Compound	Space group	Method	Remark	Maximum zone-center phonon frequency (no LO-TO splitting) [1/cm]
PdGe4O4	#216	ML-r²SCAN	without LO-TO splitting	760
Gd2Hf2O7 (gadolinium hafnate)	#12	ML-r²SCAN	without LO-TO splitting	831
RbNaHfTeO6	P2/c	ML-r²SCAN	without LO-TO splitting	820
Nb3As2Si	#227	ML-r²SCAN	without LO-TO splitting	389